Output of a DFT surrogate for real and hypothetical materials (not simulated directly).

crystal & symmetry & case & theory & remark & ionization potential [eV] \\
\hline
orthorhombic BaSi6C8 & Imm2, no. 44 & (010)-oriented surface, from the bulk band edges & ML-hybrid DFT (HSE06) & - & 5.13 \\
orthorhombic Na2O & Pnma, no. 62 & (100)-oriented surface, from the bulk band edges & ML-hybrid DFT (HSE06) & - & 3.20 \\
orthorhombic Ba2MnSb2 & Pnma, no. 62 & (100)-oriented surface, from the bulk band edges & ML-hybrid DFT (HSE06) & - & 3.79 \\
triclinic BaGa2SiS6 & P1, no. 1 & (01-1)-oriented surface, from the bulk band edges & ML-hybrid DFT (HSE06) & - & 6.87 \\
glaserite K3Na(SO4)2 & - & (11-20)-oriented surface, from the bulk band edges & ML-DFT (r2SCAN) & - & 6.85 \\
Ti6CoSeO12 & Pmm2 & (111) surface, from the bulk band edges & ML-hybrid DFT (HSE06) & - & 6.23 \\
Y36W5MoO72 & P-1 & (110) surface, from the bulk band edges & ML-DFT (r2SCAN) & - & 5.33 \\
monoclinic GdO(OH) & P21/m, no. 11 & (001)-oriented surface, from the bulk band edges & ML-DFT (r2SCAN) & - & 4.71 \\
RbBaLuSeO6 & F-43m & (110) surface, from the bulk band edges & ML-hybrid DFT (HSE06) & - & 7.06 \\
monoclinic Ra2LiMnO4 & P21/m, no. 11 & (010)-oriented surface, from the bulk band edges & ML-hybrid DFT (HSE06) & - & 4.01 \\
orthorhombic Ca5PoTe3Se5 & Fdd2, no. 43 & (111)-oriented surface, from the bulk band edges & ML-r²SCAN+rVV10 & - & 5.17 \\
monoclinic Sr5Si2N6 & C2/m, no. 12 & (11-2)-oriented surface, from the bulk band edges & ML-hybrid DFT (HSE06) & - & 2.50 \\
rhombohedral KHoSe2 & R-3m, no. 166 & (0001)-oriented surface, from the bulk band edges & ML-r²SCAN+rVV10 & 4f levels left out & 1.97 \\
cubic SrSe & Fm-3m, no. 225 & (100)-oriented surface, from the bulk band edges & ML-r²SCAN+rVV10 & - & 4.82 \\
Ba5Hf4S13 & I4/mmm & (102) surface, from the bulk band edges & ML-r²SCAN+rVV10 & - & 5.04 \\
Ca4In5Cu6Ag3Te17 & C2 & (10-1) surface, from the bulk band edges & ML-r²SCAN+rVV10 & - & 4.97 \\
orthorhombic LiNi(SO4)F & Pnma, no. 62 & (100)-oriented surface, from the bulk band edges & ML-hybrid DFT (HSE06) & - & 9.09 \\
tetragonal Cu2CdSiTe4 & I-42m, no. 121 & (101)-oriented surface, from the bulk band edges & ML-r²SCAN+rVV10 & - & 4.80 \\
orthorhombic Ca8CdHg3Te12 & Amm2, no. 38 & (013)-oriented surface, from the bulk band edges & ML-DFT (r2SCAN) & - & 5.06 \\
trigonal Sr2CdS3 & P-3m1, no. 164 & (0001)-oriented surface, from the bulk band edges & ML-hybrid DFT (HSE06) & - & 6.32 \\
YTaO4 & Pnna & (100) surface, from the bulk band edges & ML-hybrid DFT (HSE06) & - & 8.01 \\
rhombohedral NiTiO3 & R-3, no. 148 & (11-26)-oriented surface, from the bulk band edges & ML-r²SCAN+U & - & 6.99 \\
pyrochlore Sm2Zr2O7 & - & (111)-oriented surface, from the bulk band edges & ML-hybrid DFT (HSE06) & 4f levels left out & 6.73 \\
Ba3Rh4O9 & R-3m & (0001) surface, from the bulk band edges & ML-hybrid DFT (HSE06) & - & 2.90 \\